BaRe on amorphous Al2O3 | ML-DFT-r2SCAN (remark: a learned potential made the glass) | unrelaxed W_sep 2.0 J m-2
Nb₃Mg on an a-ZrO₂ substrate | ML-DFT-r2SCAN (remark: a learned potential made the glass) | unrelaxed W_sep 2.4 J m-2
crystalline NbC on amorphous Al2O3 | ML-DFT-r2SCAN (remark: a learned potential made the glass) | unrelaxed W_sep 1.2 J m-2
Mo3Be on amorphous SiO2 | ML-DFT-r2SCAN (remark: a learned potential made the glass) | unrelaxed W_sep 1.8 J m-2
C3V on amorphous ZrO2 | ML-DFT-r2SCAN (remark: a learned potential made the glass) | unrelaxed W_sep 1.5 J m-2
largely disordered BeW on an a-Al₂O₃ substrate, interfacial oxygen 2 nm⁻² | ML-DFT-r2SCAN (remark: a learned potential made the glass) | unrelaxed W_sep 2.5 J m-2
RuTa on an a-Al₂O₃ substrate | ML-DFT-r2SCAN (remark: a learned potential made the glass) | unrelaxed W_sep 2.6 J m-2
CaNb on an a-HfO₂ substrate | ML-DFT-r2SCAN (remark: a learned potential made the glass) | unrelaxed W_sep 2.8 J m-2
crystalline Nb₃Ru on an a-Al₂O₃ substrate, interfacial oxygen 7 nm⁻² | ML-DFT-r2SCAN (remark: a learned potential made the glass) | unrelaxed W_sep 2.1 J m-2
Cd3Ti on amorphous HfO2 with 7 O/nm² between them | ML-DFT-r2SCAN (remark: a learned potential made the glass) | unrelaxed W_sep 3.5 J m-2
BaCd on amorphous ZrO2 | ML-DFT-r2SCAN (remark: a learned potential made the glass) | unrelaxed W_sep 2.4 J m-2
largely disordered HfSr on an a-Al₂O₃ substrate, interfacial oxygen 4.5 nm⁻² | ML-DFT-r2SCAN (remark: a learned potential made the glass) | unrelaxed W_sep 3.1 J m-2
Sn₃Ni on an a-SiO₂ substrate | ML-DFT-r2SCAN (remark: a learned potential made the glass) | unrelaxed W_sep 0.0 J m-2
VAl on an a-Al₂O₃ substrate | ML-DFT-r2SCAN (remark: a learned potential made the glass) | unrelaxed W_sep 1.5 J m-2
Au₃Ir on an a-SiO₂ substrate | ML-DFT-r2SCAN (remark: a learned potential made the glass) | unrelaxed W_sep 0.1 J m-2
crystalline MoTiC₂ on an a-HfSiO₄ substrate | ML-DFT-r2SCAN (remark: a learned potential made the glass) | unrelaxed W_sep 0.8 J m-2